Machine-learning estimates, not calculations

Compound & Functional & Remark & Work of separation [J/m²] \\
\hline
RuAl(110) on LaPO4(001) & surrogate r2SCAN+rVV10 & this method failed a lab check: a work of adhesion's change between two substrates & 0.92 \\
P6422 TaSi2(0001) on P63/mmc AuSn(0001) & surrogate r2SCAN+rVV10 & - & 2.82 \\
tetragonal CoGa3(111)/α-Cr2O3(0001) interface & surrogate r2SCAN+rVV10 & this method failed a lab check: work of separation & 1.83 \\
hexagonal HfB2(0001)/rhombohedral YOF(0001) interface & surrogate r2SCAN+rVV10 & this method failed a lab check: work of separation & 0.88 \\
orthorhombic Ag3Sn(100)/body-centered tetragonal In(101) interface & surrogate r2SCAN+rVV10 & - & 1.27 \\
I4/mmm NbPd3(001) on I-42m Ag2ZnSnS4(001) & surrogate r2SCAN+rVV10 & this method failed a lab check: work of separation & 2.39 \\
R3m NiS(11-20) on Pm-3m Sc3InN(111) & surrogate r2SCAN+rVV10 & - & 3.58 \\
cubic CaS(100)/tetragonal Cu2HgGeS4(110) interface & surrogate r2SCAN+rVV10 & - & 0.57 \\
Pm-3m MgPd(110) on Pm-3m TaIr3(111) & surrogate r2SCAN+rVV10 & - & 3.48 \\
monoclinic MoO2(010)/hexagonal BaAg5(11-21) interface & surrogate r2SCAN+rVV10 & - & 1.13 \\
AlB2-type YbSi2(10-11)/orthorhombic ZrTe5(021) interface & surrogate r2SCAN+rVV10 & - & 1.02 \\
I4/mcm CoSn2(100) on I4/mcm Ta2Ni(101) & surrogate r2SCAN+rVV10 & - & 3.39 \\
bcc Na(110)/half-Heusler LiZnP(110) interface & surrogate r2SCAN+rVV10 & this method failed a lab check: work of separation & 0.72 \\
W(110) on CoSi2(110) & surrogate r2SCAN+rVV10 & this method has passed no lab check, and failed one on pairs that react & 4.63 \\
tetragonal TaO2(101)/cubic FeNi3(111) interface & surrogate r2SCAN+rVV10 & - & 2.89 \\
CoAl(110) on TaB(101) & surrogate r2SCAN+rVV10 & this method has passed no lab check, and failed one on pairs that react & 3.86 \\
MoSi2-type TaNi2(110)/hexagonal LaCu2(0001) interface & surrogate r2SCAN+rVV10 & - & 3.51 \\
orthorhombic NiSi(011)/tetragonal TiAl(110) interface & surrogate r2SCAN+rVV10 & - & 3.1 \\
tetragonal BaCu2O2(001)/orthorhombic CoAsS(100) interface & surrogate r2SCAN+rVV10 & - & 1.24 \\
tetragonal Ti5Te4(110)/antifluorite Li2O(111) interface & surrogate r2SCAN+rVV10 & this method failed a lab check: work of separation & 0.29 \\
Pmmn Ag3Sn(001) on Fm-3m LaBi(100) & surrogate r2SCAN+rVV10 & - & 1.17 \\
cubic PdCu3(110)/1T-PtTe2(0001) interface & surrogate r2SCAN+rVV10 & - & 1.74 \\
hexagonal SrPd5(10-10)/hexagonal PbI2(0001) [4H polytype] interface & surrogate r2SCAN+rVV10 & this method failed a lab check: work of separation & 0.8 \\
P3121 Te(10-10) on C2/c Li3TaO4(001) & surrogate r2SCAN+rVV10 & - & 0.29 \\